# Properties predicted by machine learning for known or invented materials

When Y5TaTe6 in No. 12 is calculated with ML-r2SCAN, the elastic modulus c11 is 93 GPa.
We ran ML-r2SCAN on CuPdPt4 in No. 129 and found that its elastic modulus c11 is 359 GPa.
We ran ML-r²SCAN+rVV10 on Ba2Zn2Rh2O in No. 194 and found that its elastic modulus c11 is 124 GPa.
We ran ML-r2SCAN on SmGa11NiAu3 in No. 156 and found that its elastic modulus c11 is 127 GPa.